Estimated by a model fitted to DFT

When Pmmn Ag3Sn(001) on Pmmn RuB2(100) is calculated with ML-predicted r2SCAN+rVV10, the work of separation is 2.42 J m⁻².
We ran ML-predicted r2SCAN+rVV10 on cubic Sc$_3$InN(110)/hexagonal NiSb(10$\bar{1}$1) and found that its work of separation is 2.78 J m⁻².
When CrB-type NiB(010)/P-AuBr(001) is calculated with ML-predicted r2SCAN+rVV10 (remark: this method failed a lab check: work of separation), the work of separation is 0.48 J m⁻².
When tetragonal BaNb$_7$O$_9$(001)/rhombohedral Ba$_3$As$_2$O$_8$(0001) is calculated with ML-predicted r2SCAN+rVV10 (remark: this method failed a lab check: work of separation), the work of separation is 0.73 J m⁻².
When Im-3m Ta(100) on Fd-3m Si(100) is calculated with ML-predicted r2SCAN+rVV10 (remark: this method failed a lab check: work of separation), the work of separation is 4.43 J m⁻².
We ran ML-predicted r2SCAN+rVV10 on P-3m1 MgI2(0001) on I41/a BaWO4(101) and found that its work of separation is 0.23 J m⁻².
When face-centered cubic Rh(100)/trigonal CaZn$_2$As$_2$(10$\bar{1}$1) is calculated with ML-predicted r2SCAN+rVV10 (remark: this method failed a lab check: work of separation), the work of separation is 2.34 J m⁻².
When bcc Cr(100)/rhombohedral GeSb$_2$Te$_4$(0001) is calculated with ML-predicted r2SCAN+rVV10 (remark: this method failed a lab check: work of separation), the work of separation is 1.73 J m⁻².